Approximate values: calculated results with some random noise added.

Note that the approximate DFT-HSE06 energy barrier for migration within the (0 0 1) plane for Ag hopping between interstitial positions in tetragonal SnO (singly positive) is 0.25 eV.
As for the Al–vacancy pair moving on the Ta sublattice in rock-salt TaC (remark: The lowest form has the vacancy as far from the guest as the definition allows, so they may repel, and be kept together only by the definition), the migration energy (E_m) for three-dimensional transport with approximate DFT-r2SCAN comes out at about 4.92 eV.
The approximate DFT-r2SCAN functional places the migration energy (E_m) for three-dimensional transport for Pd hopping between interstitial positions in diamond-cubic Si (net charge 0) at about 0.04 eV.
Based on approximate DFT-HSE06, the migration barrier along [0 0 1] for Ge hopping between interstitial positions in rutile TiO2 (net charge +4) (remark: The test that the top is a first-order saddle didn't settle) is estimated at 0.05 eV.
Within the approximate DFT-HSE06 approximation, the migration energy (E_m) for three-dimensional transport for F hopping between interstitial positions in rock-salt MgO (singly positive) (remark: At the highest saddle the closed shell isn't the lowest electronic state) takes the value about 3.4 eV.
Method: approximate DFT-r2SCAN; property: migration barrier along [1 0 0]; structure: Sn hopping between interstitial positions in polar orthorhombic HfO2 (net charge 0); value: 1.69 eV.
System: H hopping between interstitial positions in zinc-blende InP (singly positive); functional: approximate DFT-HSE06; migration energy (E_m) for three-dimensional transport: 0.65 eV.
This section concerns P migration by the interstitial mechanism in SiC (F-43m, 3C, charge +3) (remark: In r2SCAN a form with the displaced host atom further from the guest, or the host further rearranged, lies up to 0.5 eV below the lowest compact form), whose migration energy (E_m) for three-dimensional transport in approximate DFT-HSE06 is 2.0 eV.
At the approximate DFT-HSE06 level, the migration barrier along [0 0 1] for the W–vacancy pair moving on the Ti sublattice in rutile TiO2 (doubly negative) is 2.3 eV.
The approximate DFT-r2SCAN functional places the migration energy (E_m) for three-dimensional transport for Ti hopping between interstitial positions in zinc-blende BAs (net charge 0, unpaired electrons: 2) at 3.1 eV.
For Sb migration by the interstitial mechanism in SiC (P63mc, 4H, charge +3), approximate DFT-HSE06 gives the energy barrier for migration within the (0 0 1) plane as about 3.9 eV.
Density functional theory with approximate DFT-HSE06 puts the migration barrier along [0 0 1] for Hf migration by the interstitial mechanism in Si2N2O (Cmc21, orthorhombic, charge +2, unpaired electrons: 2) at 1.13 eV.
The short answer is that the approximate DFT-r2SCAN energy barrier for migration within the (0 0 1) plane for Ni hopping between interstitial positions in bulk 2H-MoS2 (net charge 0) is about 1.45 eV.
